compound; theory; electron barrier [eV]
W(110) on a LaGaO₃(010) substrate; ML-r²SCAN+rVV10 with HSE06 band edges; 2.07
Pb(111) on a LiNbO₃(112̄0) substrate; ML-r²SCAN+rVV10 with HSE06 band edges; 0.63
Cd(0001) on a KCl(001) substrate; ML-r²SCAN+rVV10 with HSE06 band edges; 2.77
Pt(001) on an Al₂SiO₅(101) substrate; ML-r²SCAN+rVV10 with HSE06 band edges; 3.63
Mo(110) on a zinc blende-type SiC(110) substrate; ML-r²SCAN+rVV10 with HSE06 band edges; 0.55
CoAl(110) on an YF₃(001) substrate; ML-r²SCAN+rVV10 with HSE06 band edges; 3.98
AgMg(110) on an anatase-type TiO₂(101) substrate; ML-r²SCAN+rVV10 with HSE06 band edges; 0.09
Ni(111) on a CdF₂(111) substrate; ML-r²SCAN+rVV10 with HSE06 band edges; 0.55
Na(110) on K-ended KMgF3(001) (cubic perovskite structure); ML-r²SCAN+rVV10 with HSE06 band edges; 2.71
V(110) on a Si₂N₂O(110) substrate; ML-r²SCAN+rVV10 with HSE06 band edges; 3.51
Ni(001) on LiTaO3(10−10) (lithium niobate structure); ML-r²SCAN+rVV10 with HSE06 band edges; 1.47
Cu(001) on BaSO4(001) (baryte structure); ML-r²SCAN+rVV10 with HSE06 band edges; 3.87
Al₃Sc(111) on a KBr(110) substrate; ML-r²SCAN+rVV10 with HSE06 band edges; 2.11
Cu(001) on a SnO2-terminated BaSnO₃(001) substrate; ML-r²SCAN+rVV10 with HSE06 band edges; -0.05
CuZn(110) on a SrO(110) substrate; ML-r²SCAN+rVV10 with HSE06 band edges; 1.69
Zn(0001) on Ga2O3(100) (β-gallia structure); ML-r²SCAN+rVV10 with HSE06 band edges; 0.41
Y(0001) on GaN(10−10) (wurtzite structure); ML-r²SCAN+rVV10 with HSE06 band edges; 0.96
Rh(001) on a LaOBr(001) substrate; ML-r²SCAN+rVV10 with HSE06 band edges; 1.69
K(110) on a LiF(001) substrate; ML-r²SCAN+rVV10 with HSE06 band edges; 4.22
NiAl(110) on a rutile-type TiO₂(100) substrate; ML-r²SCAN+rVV10 with HSE06 band edges; 0.29
Ga(010) on an Y₂SiO₅(001) substrate; ML-r²SCAN+rVV10 with HSE06 band edges; 3.02
Ag(111) on LiAlO2(100) (γ-LiAlO2 structure); ML-r²SCAN+rVV10 with HSE06 band edges; 2.54
K(110) on a β-gallia-type Al₂O₃(100) substrate; ML-r²SCAN+rVV10 with HSE06 band edges; 0.93
Fe(110) on a KMgF₃(110) substrate; ML-r²SCAN+rVV10 with HSE06 band edges; 3.24